{"compound": "Mn3Fe2Sn3O12", "space_group": "Ia-3d", "method": "ML-r²SCAN+U", "vibrational free energy at 200 K [meV atom⁻¹]": 49.0}
{"compound": "C4H16B5NO11", "space_group": "P1", "method": "ML-r²SCAN", "vibrational free energy at 200 K [meV atom⁻¹]": 201.0}
{"compound": "BaB2Se4", "space_group": "R-3c", "method": "ML-r²SCAN+rVV10", "vibrational free energy at 200 K [meV atom⁻¹]": 19.0}
{"compound": "Sn(SiO3)2", "space_group": "P2_1/c", "method": "ML-r²SCAN", "vibrational free energy at 200 K [meV atom⁻¹]": 87.0}
{"compound": "Mg6InSn", "space_group": "P4/mmm", "method": "ML-r²SCAN", "vibrational free energy at 200 K [meV atom⁻¹]": 5.0}
{"compound": "boron selenide", "space_group": "Cm", "method": "ML-r²SCAN+rVV10", "vibrational free energy at 200 K [meV atom⁻¹]": 47.1}
{"compound": "BaTaCl7", "space_group": "P2_1/m", "method": "ML-r²SCAN", "vibrational free energy at 200 K [meV atom⁻¹]": 1.0}
{"compound": "C14H14N2S3", "space_group": "Amm2", "method": "ML-r²SCAN", "vibrational free energy at 200 K [meV atom⁻¹]": 195.0}
{"compound": "CuFe(SO4)2", "space_group": "C2/m", "method": "ML-r²SCAN+U", "vibrational free energy at 200 K [meV atom⁻¹]": 77.9}
{"compound": "Mn3Fe2Zn3O12", "space_group": "Ia-3d", "method": "ML-r²SCAN+U", "vibrational free energy at 200 K [meV atom⁻¹]": 60.7}
{"compound": "La2Mg6Si3", "space_group": "P-62m", "method": "ML-r²SCAN", "vibrational free energy at 200 K [meV atom⁻¹]": 18.0}
{"compound": "LaGaTe2", "space_group": "P2_1/m", "method": "ML-r²SCAN+rVV10", "vibrational free energy at 200 K [meV atom⁻¹]": -20.3}
{"compound": "tin(IV) sulfite", "space_group": "P2_1/c", "method": "ML-r²SCAN", "vibrational free energy at 200 K [meV atom⁻¹]": 70.9}
{"compound": "Y15BiO24", "space_group": "C2", "method": "ML-r²SCAN", "vibrational free energy at 200 K [meV atom⁻¹]": 46.9}
{"compound": "Th3B2P3Pd5", "space_group": "Amm2", "method": "ML-r²SCAN", "vibrational free energy at 200 K [meV atom⁻¹]": 13.8}
{"compound": "CsNa3NdSb3Te8", "space_group": "P-1", "method": "ML-r²SCAN", "vibrational free energy at 200 K [meV atom⁻¹]": -27.1}